{"formula": "GaAs0.875P0.125/Hg0.375Cd0.625S0.625Se0.0625Te0.3125 on InP(001)", "xc": "ML-HSE06 + spin-orbit coupling", "remark": "this method failed a lab check", "valence band offset of GaAs₀.₈₇₅P₀.₁₂₅ with respect to Hg₀.₃₇₅Cd₀.₆₂₅S₀.₆₂₅Se₀.₀₆₂₅Te₀.₃₁₂₅ [eV]": 0.4}
{"formula": "InAs/In₀.₁₈₇₅Al₀.₀₆₂₅Ga₀.₇₅Sb heterojunction, strained to InP (001)", "xc": "ML-HSE06 + spin-orbit coupling", "remark": "this method failed a lab check", "valence band offset of InAs with respect to In₀.₁₈₇₅Al₀.₀₆₂₅Ga₀.₇₅Sb [eV]": -0.8}
{"formula": "InAs0.25P0.75/In0.75Al0.25As on GaSb(110)", "xc": "ML-HSE06 + spin-orbit coupling", "remark": "this method failed a lab check", "valence band offset of InAs₀.₂₅P₀.₇₅ with respect to In₀.₇₅Al₀.₂₅As [eV]": -0.1}
{"formula": "In₀.₁₈₇₅Al₀.₃₇₅Ga₀.₄₃₇₅Sb/AlAsSb (50% Sb) heterojunction, strained to GaSb (110)", "xc": "ML-HSE06 + spin-orbit coupling", "remark": "this method failed a lab check", "valence band offset of In₀.₁₈₇₅Al₀.₃₇₅Ga₀.₄₃₇₅Sb with respect to AlAs₀.₅Sb₀.₅ [eV]": 0.6}
{"formula": "AlAs0.6875P0.3125/GaAs0.875P0.125 on Al0.5Ga0.5As(001)", "xc": "ML-HSE06 + spin-orbit coupling", "remark": "this method failed a lab check", "valence band offset of AlAs₀.₆₈₇₅P₀.₃₁₂₅ with respect to GaAs₀.₈₇₅P₀.₁₂₅ [eV]": -0.6}
{"formula": "In₀.₁₂₅Ga₀.₈₇₅As₀.₆₂₅Sb₀.₃₇₅/InAlAs (56.25% In) heterojunction, strained to InP (001)", "xc": "ML-HSE06 + spin-orbit coupling", "remark": "this method failed a lab check", "valence band offset of In₀.₁₂₅Ga₀.₈₇₅As₀.₆₂₅Sb₀.₃₇₅ with respect to In₀.₅₆₂₅Al₀.₄₃₇₅As [eV]": 0.6}
{"formula": "ZnCdSe (12.5% Zn)/MgSeTe (12.5% Te) heterojunction, strained to InP (001)", "xc": "ML-HSE06 + spin-orbit coupling", "remark": "this method failed a lab check", "valence band offset of Zn₀.₁₂₅Cd₀.₈₇₅Se with respect to MgSe₀.₈₇₅Te₀.₁₂₅ [eV]": 0.4}
{"formula": "In₀.₄₃₇₅Ga₀.₅₆₂₅As₀.₁₈₇₅P₀.₈₁₂₅/AlAsSb (25% Sb) heterojunction, strained to In₀.₁₂₅Al₀.₈₇₅As (001)", "xc": "ML-HSE06 + spin-orbit coupling", "remark": "this method failed a lab check", "valence band offset of In₀.₄₃₇₅Ga₀.₅₆₂₅As₀.₁₈₇₅P₀.₈₁₂₅ with respect to AlAs₀.₇₅Sb₀.₂₅ [eV]": -0.2}
{"formula": "AlGaAs (43.75% Al)/In₀.₅Ga₀.₅As₀.₁₂₅P₀.₈₇₅ heterojunction, strained to GaAs (001)", "xc": "ML-HSE06 + spin-orbit coupling", "remark": "this method failed a lab check", "valence band offset of Al₀.₄₃₇₅Ga₀.₅₆₂₅As with respect to In₀.₅Ga₀.₅As₀.₁₂₅P₀.₈₇₅ [eV]": 0.1}
{"formula": "AlGaN (31.25% Al)/ZnO heterojunction, strained to Al₀.₁₈₇₅Ga₀.₈₁₂₅N (101̄0)", "xc": "ML-HSE06 + spin-orbit coupling", "remark": "this method failed a lab check", "valence band offset of Al₀.₃₁₂₅Ga₀.₆₈₇₅N with respect to ZnO [eV]": -0.3}
{"formula": "GaAsP (6.25% P)/InAlAs (81.25% In) heterojunction, strained to GaAs (001)", "xc": "ML-HSE06 + spin-orbit coupling", "remark": "this method failed a lab check", "valence band offset of GaAs₀.₉₃₇₅P₀.₀₆₂₅ with respect to In₀.₈₁₂₅Al₀.₁₈₇₅As [eV]": -0.2}
{"formula": "In₀.₄₃₇₅Ga₀.₅₆₂₅As₀.₂₅Sb₀.₇₅/In₀.₂₅Al₀.₇₅As₀.₅₆₂₅Sb₀.₄₃₇₅ heterojunction, strained to In₀.₁₂₅Al₀.₈₇₅Sb (001)", "xc": "ML-HSE06 + spin-orbit coupling", "remark": "this method failed a lab check", "valence band offset of In₀.₄₃₇₅Ga₀.₅₆₂₅As₀.₂₅Sb₀.₇₅ with respect to In₀.₂₅Al₀.₇₅As₀.₅₆₂₅Sb₀.₄₃₇₅ [eV]": 0.4}
{"formula": "GaAsP (68.75% P)/InAlAs (6.25% In) heterojunction, strained to AlP (110)", "xc": "ML-HSE06 + spin-orbit coupling", "remark": "this method failed a lab check", "valence band offset of GaAs₀.₃₁₂₅P₀.₆₈₇₅ with respect to In₀.₀₆₂₅Al₀.₉₃₇₅As [eV]": 0.0}
{"formula": "AlGaSb (81.25% Al)/AlAsSb (93.75% Sb) heterojunction, strained to Al₀.₅Ga₀.₅Sb (001)", "xc": "ML-HSE06 + spin-orbit coupling", "remark": "this method failed a lab check", "valence band offset of Al₀.₈₁₂₅Ga₀.₁₈₇₅Sb with respect to AlAs₀.₀₆₂₅Sb₀.₉₃₇₅ [eV]": 0.1}
{"formula": "ZnTe/GaAsSb (68.75% Sb) heterojunction, strained to GaSb (110)", "xc": "ML-HSE06 + spin-orbit coupling", "remark": "this method failed a lab check", "valence band offset of ZnTe with respect to GaAs₀.₃₁₂₅Sb₀.₆₈₇₅ [eV]": -0.7}
{"formula": "Zn0.6875Cd0.3125Se0.8125Te0.1875/In0.375Al0.625As on In0.9375Ga0.0625P(110)", "xc": "ML-HSE06 + spin-orbit coupling", "remark": "this method failed a lab check", "valence band offset of Zn₀.₆₈₇₅Cd₀.₃₁₂₅Se₀.₈₁₂₅Te₀.₁₈₇₅ with respect to In₀.₃₇₅Al₀.₆₂₅As [eV]": -0.4}